## triclinic SrGa₂O₄ (P1̄, no. 2), at 300 K
ML-DFT (r2SCAN) results
lattice thermal conductivity κl in the absence of isotopic disorder: 2.34 W/m-K

## orthorhombic Sr₃VSb₃ (Pnma, no. 62), temperature: 300
ML-DFT (r2SCAN) results
lattice contribution to the thermal conductivity at room temperature (directional average, single isotope per element, r2SCAN + BTE): 1.57 W/m-K

## Ba2Ca3Gd2Sb2O13 (P-1), at 300 K
ML-DFT (r2SCAN) results
lattice thermal conductivity κl in the absence of isotopic disorder: 1.85 W/m-K

## orthorhombic RaCuO₂ (Cmcm, no. 63)
ML-DFT (r2SCAN) results
lattice contribution to the thermal conductivity at room temperature (directional average, single isotope per element, r2SCAN + BTE): 4.6 W/m-K

## orthorhombic K₂PtSe₂ (Immm, no. 71), at 300 K
ML-DFT (r2SCAN) results
lattice thermal conductivity κl in the absence of isotopic disorder: 3.06 W/m-K

## KLa5S8 (I-4)
ML-r²SCAN+D4 results
lattice contribution to the thermal conductivity at room temperature (directional average, single isotope per element, r2SCAN + BTE): 1.67 W/m-K

## Li6SrBr8 (P-42m), temperature: 300
ML-DFT (r2SCAN) results
lattice contribution to the thermal conductivity at room temperature (directional average, single isotope per element, r2SCAN + BTE): 1.18 W/m-K

## rhombohedral Hg₃B₇O₁₃F (R3c, no. 161), at 300 K
ML-r²SCAN+U results
lattice thermal conductivity κl in the absence of isotopic disorder: 2.47 W/m-K

## orthorhombic Sr₉Ca₇Mg₇BeSb₇As₉ (P2₁2₁2₁, no. 19)
ML-r²SCAN+rVV10 results
lattice contribution to the thermal conductivity at room temperature (directional average, single isotope per element, r2SCAN + BTE): 1.52 W/m-K

## tetragonal AgBiZnSiTe₄ (I4̄, no. 82), temperature: 300
ML-r²SCAN+rVV10 results
lattice contribution to the thermal conductivity at room temperature (directional average, single isotope per element, r2SCAN + BTE): 0.99 W/m-K

## monoclinic Na₂SeO₃ (P2₁/c, no. 14), at 300 K
ML-DFT (r2SCAN) results
lattice thermal conductivity κl in the absence of isotopic disorder: 2.03 W/m-K

## HfSi2O6 (C2), at 300 K
ML-DFT (r2SCAN) results
lattice thermal conductivity κl in the absence of isotopic disorder: 3.8 W/m-K